Ti4Cu2O (Fd-3m), Cu and Ti on each other's sites, charge: 0 by ML-r²SCAN -> swap energy ΔE_swap for two nearby atoms 1.38 eV
Zr5Si4 (P63/mcm, No. 193), Si–Zr exchange defect, charge: 0 by ML-r²SCAN -> swap energy ΔE_swap for two nearby atoms 4.59 eV
V5Mo4Mn (P4/mmm), Mo and V on each other's sites, charge: 0 by ML-r²SCAN -> swap energy ΔE_swap for two nearby atoms 0.05 eV
LaMoO4 (P21/c), Mo and La on each other's sites, charge: 0 by ML-r²SCAN -> swap energy ΔE_swap for two nearby atoms 3.18 eV